Estimates, from a fitted model

Each compound, then its ML-estimated band gap [electronvolts]
AlBiTeCl3.8O0.2 is 2.0
Eu2NiPO6 is 2.3
AlMo3.68Nb0.32S8 is 0.56
GeH5CI2.28Br0.72N2 is 2.1
Hf0.97O2Ti0.03 is 4.9
ZnCuSeF (P4/nmm) is 2.3
ZnCdSnSe4 is 1.7
AgC0.891N0.099 is 2.0
Ba3Ca12Tl4Te21 is 1.4
RbCd(FeO2)3 is 2.0
TeAsO is 1.4
FeH0.2O2.8 is 1.3
I3Nb4O13Pr3 is 2.5
Ne0.96Au0.04 is 15.1
Ga4Sb3 is 0.50
O10H8Cl1.9Br0.1Fe is 3.6
Ca2SmInSe5 is 2.2
AlBa2LaTe5 is 1.5
Yb2ZnO4 is 4.3
Cs2SeBr6 is 2.2
Ca0.16Hg0.84Se (F-43m) is 0.69
CdNa2GeSe4 is 2.4
Cs3Sb2I8.4Cl0.6 is 2.0
Sn7H8SO2 is 1.9